A fitted model's guesses for possibly hypothetical materials (not simulated directly).

[ML-r²SCAN+U] AlLa₃Mn₃WO₁₂ (R3, no. 146) (remark: without LO-TO splitting): highest zone-center phonon = 786 cm⁻¹
[ML-r²SCAN+U] BeBi₂S₄ (Fd-3m, no. 227) (remark: without LO-TO splitting): highest zone-center phonon = 448 cm⁻¹
[ML-DFT (r2SCAN)] RbNaZnO₂ (P2₁, no. 4) (remark: without LO-TO splitting): highest zone-center phonon = 543 cm⁻¹
[ML-DFT (r2SCAN)] La₄BiAs₃S₂ (P2/m, no. 10) (remark: without LO-TO splitting): highest zone-center phonon = 236 cm⁻¹
[ML-r²SCAN+rVV10] KTlCu4HCO6 (P2221) (remark: without LO-TO splitting): highest zone-center phonon = 2601 cm⁻¹
[ML-r²SCAN+rVV10] MgNd₂Si₂Se₈ (Cc, no. 9) (remark: without LO-TO splitting): highest zone-center phonon = 467 cm⁻¹
[ML-r²SCAN+rVV10] AgCd₂GaS₄ (I-42m, no. 121) (remark: without LO-TO splitting): highest zone-center phonon = 344 cm⁻¹
[ML-r²SCAN+U] Ni2YMgO6 (P4mm) (remark: without LO-TO splitting): highest zone-center phonon = 673 cm⁻¹
[ML-r²SCANh] Ba₂ScO₃F (Immm, no. 71) (remark: without LO-TO splitting): highest zone-center phonon = 571 cm⁻¹
[ML-DFT (r2SCAN)] MgIn₂O₄ (Fd-3m, no. 227) (remark: without LO-TO splitting): highest zone-center phonon = 612 cm⁻¹
[ML-r²SCAN+U] Zn₃CoRhO₆ (P-1, no. 2) (remark: without LO-TO splitting): highest zone-center phonon = 638 cm⁻¹
[ML-r²SCAN+rVV10] Li₄Ag₂Te₃ (P-3m1, no. 164) (remark: without LO-TO splitting): highest zone-center phonon = 342 cm⁻¹
[ML-DFT (r2SCAN)] Ta₆Co₁₆Si₇ G phase (remark: without LO-TO splitting): highest zone-center phonon = 492 cm⁻¹
[ML-r²SCAN+rVV10] Mn₂HfTe₆ (C2/m, no. 12) (remark: without LO-TO splitting): highest zone-center phonon = 223 cm⁻¹
[ML-r²SCANh] TiCoS₃ (R3m, no. 160) (remark: without LO-TO splitting): highest zone-center phonon = 392 cm⁻¹
[ML-r²SCAN+U] Tl3V3O4F26 (P-1) (remark: without LO-TO splitting): highest zone-center phonon = 1594 cm⁻¹
[ML-DFT (r2SCAN)] Pb₂Au₃Se₄S (P-1, no. 2) (remark: without LO-TO splitting): highest zone-center phonon = 307 cm⁻¹
[ML-DFT (r2SCAN)] Mg₁₀Mn₁₃C₁₈ (I-43m, no. 217) (remark: without LO-TO splitting): highest zone-center phonon = 1064 cm⁻¹
[ML-DFT (r2SCAN)] LiBC (F-43m) (remark: without LO-TO splitting): highest zone-center phonon = 993 cm⁻¹
[ML-r²SCAN+rVV10] Cs2S3 (Cmc21) (remark: without LO-TO splitting): highest zone-center phonon = 472 cm⁻¹
[ML-r²SCAN+rVV10] La₃AuSnSe₇ (P6₃, no. 173) (remark: without LO-TO splitting): highest zone-center phonon = 258 cm⁻¹
[ML-r²SCAN+U] Mn₃Cu₂O₆ (Cm, no. 8) (remark: without LO-TO splitting): highest zone-center phonon = 634 cm⁻¹
[ML-DFT (r2SCAN)] HfGa (Pm-3m, no. 221) (remark: without LO-TO splitting): highest zone-center phonon = 155 cm⁻¹
[ML-DFT (r2SCAN)] ScF₃ (C2/m, no. 12) (remark: without LO-TO splitting): highest zone-center phonon = 609 cm⁻¹
[ML-DFT (r2SCAN)] Cs₆K₄Li₅Cr₅H₃₀ (Cm, no. 8) (remark: without LO-TO splitting): highest zone-center phonon = 1770 cm⁻¹
[ML-DFT (r2SCAN)] BaCuZnSi₂ (P3m1, no. 156) (remark: without LO-TO splitting): highest zone-center phonon = 333 cm⁻¹
[ML-DFT (r2SCAN)] SmGdSc₁₅Al₁₅O₄₈ (Pm, no. 6) (remark: without LO-TO splitting): highest zone-center phonon = 783 cm⁻¹
[ML-hybrid DFT (HSE06)] AcAlAs₂ (P2₁/c, no. 14) (remark: without LO-TO splitting): highest zone-center phonon = 364 cm⁻¹
[ML-DFT (r2SCAN)] Sr₂₃HgSi₈O₄₀ (P4, no. 75) (remark: without LO-TO splitting): highest zone-center phonon = 992 cm⁻¹
[ML-HSEsol] CsK₂BAs₂ (C2/c, no. 15) (remark: without LO-TO splitting): highest zone-center phonon = 1056 cm⁻¹
[ML-r²SCAN+U] KCa6V4O17 (C2/m) (remark: without LO-TO splitting): highest zone-center phonon = 949 cm⁻¹
[ML-DFT (r2SCAN)] Rb3NaBaW3O12 (Ia-3) (remark: without LO-TO splitting): highest zone-center phonon = 951 cm⁻¹